Properties predicted by machine learning for known or invented materials.

Be1 Cl4 Na1 Tl1 (No. 11)
functional: ML-r2SCAN+rVV10 shifted to the HSE06 gap
refractive index in the long-wavelength limit: 1.81

SrTl3ZnIrCl9 (Amm2)
functional: ML-r2SCAN+rVV10 shifted to the HSE06 gap
refractive index in the long-wavelength limit: 2.03

C₁₃H₁₂Ta₂O₄S₂ (No. 2)
functional: ML-r2SCAN+rVV10 shifted to the HSE06 gap
refractive index in the long-wavelength limit: 2.03

Cl4 Na1 Sr2 Tl1 (No. 10)
functional: ML-r2SCAN+rVV10 shifted to the HSE06 gap
refractive index in the long-wavelength limit: 1.82

Bi12 In19 O48 Re1 (No. 5)
functional: ML-r2SCAN shifted to the HSE06 gap
refractive index in the long-wavelength limit: 2.21

Al1 Cu1 P2 S6 (No. 5)
functional: ML-r2SCAN+rVV10 shifted to the HSE06 gap
refractive index in the long-wavelength limit: 2.51

N2 Nd4 S3 (No. 12)
functional: ML-r2SCAN+rVV10 shifted to the HSE06 gap
refractive index in the long-wavelength limit: 2.47

Tl4Ni2GePbO10 (P-1)
functional: ML-r2SCAN+U shifted to the HSE06 gap
refractive index in the long-wavelength limit: 2.58

Cd1 Cl6 Rb2 Sn1 (No. 146)
functional: ML-r2SCAN+rVV10 shifted to the HSE06 gap
refractive index in the long-wavelength limit: 1.88

Ga6 O17 Re1 Yb3 (No. 2)
functional: ML-r2SCAN shifted to the HSE06 gap
refractive index in the long-wavelength limit: 1.94

Ca3 Cl5 I1 (No. 65)
functional: ML-r2SCAN+rVV10 shifted to the HSE06 gap
refractive index in the long-wavelength limit: 1.72

C₁₂H₂₀La₂OSi (No. 4)
functional: ML-r2SCAN+rVV10 shifted to the HSE06 gap
refractive index in the long-wavelength limit: 1.79

ordered Rb₀.₇₅Na₀.₂₅H₂ (No. 121)
functional: ML-r2SCAN shifted to the HSE06 gap
refractive index in the long-wavelength limit: 1.586

Ir7 K21 S1 Se14 Zn1 (No. 2)
functional: ML-r2SCAN+rVV10 shifted to the HSE06 gap
refractive index in the long-wavelength limit: 2.36

C1 F5 Mo1 O3 Sr2 (No. 14)
functional: ML-r2SCAN+U shifted to the HSE06 gap
refractive index in the long-wavelength limit: 1.67

Cr1 Cs2 Mg1 S4 (No. 70)
functional: ML-r2SCAN+rVV10 shifted to the HSE06 gap
refractive index in the long-wavelength limit: 2.04

Fe1 Ni1 O2 (No. 194)
functional: ML-r2SCAN+U shifted to the HSE06 gap
refractive index in the long-wavelength limit: 2.41

Ag4 Be1 Ca3 P4 (No. 216)
functional: ML-r2SCAN shifted to the HSE06 gap
refractive index in the long-wavelength limit: 3.23

C₂₁H₁₄N₂O₃ (No. 4)
functional: ML-r2SCAN+rVV10 shifted to the HSE06 gap
refractive index in the long-wavelength limit: 1.89

SiCl4 (P21/c)
functional: ML-r2SCAN+rVV10 shifted to the HSE06 gap
refractive index in the long-wavelength limit: 1.67

Cu7 H7 O3 Te18 (No. 2)
functional: ML-r2SCAN+rVV10 shifted to the HSE06 gap
refractive index in the long-wavelength limit: 3.53

Cs3 F12 Np1 Pb2 (No. 56)
functional: ML-r2SCAN shifted to the HSE06 gap
refractive index in the long-wavelength limit: 1.62

Ag2 Cl4 Rb1 Tl1 (No. 23)
functional: ML-r2SCAN+rVV10 shifted to the HSE06 gap
refractive index in the long-wavelength limit: 1.93

Ag3 Al3 O8 Pd1 (No. 12)
functional: ML-r2SCAN shifted to the HSE06 gap
refractive index in the long-wavelength limit: 2.30